Estimated by a model fitted to DFT

estimated HSE06 gives a Zn–Te defect pair (Zn_Si–Te_Si) in 4H-silicon carbide (remark: shallow levels aren't counted) a transition level above valence band (-1/-2) of 3.05 eV.

estimated HSE06 predicts that a vacancy–vacancy defect pair (V_Hf–V_Hf) in m-hafnium oxide (remark: shallow levels aren't counted) has a transition level above valence band (-3/-4) of 2.26 eV.